Estimated by a model fitted to DFT

Crystal; Case; Method; Result
α-Al2O3; tin-carbon pair (SnAl–CAl); ML-predicted HSE06; association energy (positive if bound) for (C_Al–Sn_Al) (q = 0) from C_Al (q = -1) + Sn_Al (q = +1) 1.34 eV
m-HfO2; nitrogen-rhenium pair (N_i–Re_Hf); surrogate HSE06; association energy (positive if bound) for (Re_Hf–N_i) (q = -4) from Re_Hf (q = -1) + N_i (q = -3) -0.04 eV